Predictions of a model fitted to DFT (not simulated directly):

We ran ML-RPBE on the (0001) surface of LaAu2 in P6/mmm and found that its adsorption energy of S by RPBE is -2.2 eV.
When GaVO4 in P42/mmc (at 300 K) is calculated with ML-r²SCAN+rVV10, the isotopically pure lattice thermal conductivity is 7 W/(m K).
When a substitutional indium impurity at the germanium site (In_Ge) in orthorhombic Ru2Ge3 (Δμ at the growth limit of lowest defect ΔH_f) is calculated with ML-r²SCAN with HSE06 band edges (remark: further charges may be stable), the formation energy with Fermi level in mid gap is 0.3 eV.
We ran ML-r²SCAN+rVV10 on glassy GeTeSeS (atomic ratio Ge:Te:Se:S = 9:34:6:51) (remark: a learned potential made the glass) and found that its density is 3.9 g/cm³.
We ran ML-r²SCAN+rVV10 on I4/mmm In(110) on I-42d ZnSiAs2(110) (remark: this method failed a lab check) and found that its work of separation is 0.9 J/m².
When Fm-3m PaN(111) on Cmc21 BaZnF4(010) is calculated with ML-r²SCAN+rVV10 with HSE06 band edges (remark: this method failed a lab check), the electron barrier is 0.6 eV.
We ran ML-r²SCAN on the (1 0 5) facet of tetragonal lutetium iron boride LuFe2B2 in I4/mmm, #139 and found that its surface energy is 2.4 J/m².
We ran ML-r²SCAN+rVV10 with HSE06 band edges on Cmcm V2B3(010) on Fm-3m Li3Sb(100) (remark: this method failed a lab check) and found that its electron barrier is 0.3 eV.